Surrogate-model predictions for possibly hypothetical materials (not simulated directly)

According to ML-DFT (r2SCAN), SrSi in contact with InGaP2(001) has an interface energy of -0.64 J/m².
According to ML-DFT (r2SCAN), amorphous SiO2/HfO2 with an oxide layer of 50% Zn and 50% Pr (remark: a learned potential made the glass; this method failed a lab check; the HfO2 is largely crystalline) has a threshold shift of -0.497 V.
According to an ML model of a learned potential, 85.7SiO2-8Al2O3-6.3Sc2O3 glass (mol%) has a density of 2.35 g/cm³.
At the ML-DFT (r2SCAN) level, VB2 in contact with InP(110) shows an interface energy of 1.61 J/m².
At the ML model of the study of adsorption in HSE06+D4 (starting from r2SCAN's structures) level, a (103)-oriented surface of tetragonal neodymium nickel arsenide NdNi2As2 (I4/mmm, no. 139) shows an adsorption energy of O by HSE06+D4 of -0.06 eV.
According to ML-DFT (r2SCAN), 50.3SnO2-22.7Ga2O3-27ZnO glass (mol%) (remark: a learned potential made the glass) has a static dielectric constant of 13.6.
According to ML-r2SCAN+rVV10, the P-4m2 AlGaAs2(001) [zincblende (100)]/P6_3/mmc Ru(10-10) interface, fit 3 (remark: this method failed a lab check) has a work of separation of 2.96 J/m².
According to ML-DFT (r2SCAN), an amorphous SiO2/HfO2 gate stack with 75% Pa–25% U oxide dipole layer (remark: a learned potential made the glass; this method failed a lab check; the HfO2 is largely crystalline) has a threshold shift of -0.249 V.
According to ML-BEEF-vdW, on RPBE's structures, a (11-21)-oriented surface of hexagonal intermetallic Sr2Ti4Ag4Au7 (P-62m, no. 189) has an adsorption energy of CH3 by BEEF-vdW of 0.29 eV.
At the ML-r2SCAN+rVV10 with HSE06 band edges level, the Ni(100)/1L-WSi2N4 contact (remark: this method failed a lab check) shows an electron barrier of 0.42 eV.
At the ML-DFT (r2SCAN) level, a (11-20)-oriented surface of rhombohedral CdZn3B6O13 (R3m, no. 160) shows a surface energy of 1.18 J/m².
According to ML-r2SCAN with hybrid band edges, amorphous In2Ca2O5 on 4H-SiC (remark: a learned potential made the glass; this method failed a lab check) has an electron barrier of -1.80 eV.
At the ML-r2SCAN with HSE06 band edges level, Mn at the Zn position (Mn_Zn) in tetragonal strontium zinc nitride Sr2ZnN2 (I4/mmm, no. 139) (remark: further charges may be stable) shows a transition level above valence band (0/-1) of 1.22 eV.
At the ML-DFT (r2SCAN) level, a (102)-oriented surface of tetragonal indium sulfide In4S (P-42_1c, no. 114) shows a work function of 3.93 eV.
At the ML-r2SCAN+rVV10 level, orthorhombic Ge12H8N2O4Zn (Fdd2, no. 43) shows a formation energy of -0.41 eV per atom.
According to ML-HSE06 + spin-orbit coupling, the In0.5625Ga0.4375As0.0625P0.9375–InGaSb (In fraction 0.0625) heterointerface (substrate: InAs0.0625P0.9375(110)) (remark: this method failed a lab check) has an electron barrier from the first layer into the second of 0.41 eV.
According to ML-r2SCAN+rVV10, cubic strontium zinc sulfide SrZn4S5 (P2_13, no. 198) has a shear modulus of 27.0 GPa.
According to ML-r2SCAN+rVV10 with HSE06 band edges, Pm-3m Pd3Sn(100)/Pbam Ca2SnO4(111) (remark: this method failed a lab check) has an electron barrier of 1.64 eV.
According to ML-DFT (r2SCAN), the ruthenium–zirconium anti-site defect pair in hexagonal intermetallic Zr2Co3Ru (P6_3/mmc, no. 194) (charge: 0) has an energy to exchange two nearby atoms of 1.32 eV.
According to ML-DFT (r2SCAN), orthorhombic Cu2CdSnSe4 (copper cadmium tin selenide) (Pbca, no. 61) (remark: without LO-TO splitting) has a highest zone-center phonon frequency of 234 cm⁻¹.
At the ML-r2SCANh level, Cs3Rb2Li5La10S20 (Cmcm) shows an electronic permittivity of 4.58.
At the ML-r2SCAN+rVV10 level, 64.8SiO2-23.5MgO-11.7K2O glass (mol%) (remark: a learned potential made the glass) shows a density of 2.37 g/cm³.
According to ML-DFT (r2SCAN), a (01-12)-oriented surface of rhombohedral gold bismuth antimonide Au2BiSb3 (R-3, no. 148) has a work function of 4.44 eV.
According to ML-DFT (r2SCAN), tetragonal KCaYI3Cl3 (P4_2/mmc, no. 131) has a mean lattice thermal conductivity with one isotope of each element at 300 K by the Boltzmann equation in r2SCAN of 0.49 W/(m K).
At the ML-r2SCAN+rVV10 level, cubic La2GeSe4 (Fd-3m, no. 227) shows a shear modulus of 7.1 GPa.
At the ML-r2SCAN with HSE06's shift level, Nb52Se35Sb13 glass (remark: a learned potential made the glass; this method failed a lab check) shows a predicted Tauc gap of 2.08 eV.
At the ML-DFT (r2SCAN) level, orthorhombic niobium germanide NbGe5 (Cmcm, no. 63) shows a plasma frequency of 3.95 eV.
According to ML-DFT (PBEsol), cubic ZrC (zirconium monocarbide) (Fm-3m, no. 225) has a shear modulus of 174 GPa.
According to ML-DFT (r2SCAN), monoclinic strontium tantalum oxide Sr5Ta2O10 (P2_1, no. 4) has a mean lattice thermal conductivity with one isotope of each element at 300 K by the Boltzmann equation in r2SCAN of 1.39 W/(m K).
According to ML-r2SCAN+rVV10 with HSE06 band edges, a Pca2_1 CoAsS(010)/Pnma Sb2Se3(100) stack has a valence offset (film less substrate) of -0.18 eV.
According to ML-DFT (r2SCAN), a (010)-oriented surface of orthorhombic scandium gold tin nitride Sc4AuSnN (Cmcm, no. 63) has an adsorption energy of S by r2SCAN of -2.37 eV.
At the ML-DD-RSH-CAM level, P at the N position (P_N) in tetragonal TiNBr (titanium nitride bromide) (P4/nmm, no. 129) (remark: further charges may be stable) shows a transition level above valence band (+1/0) of 1.05 eV.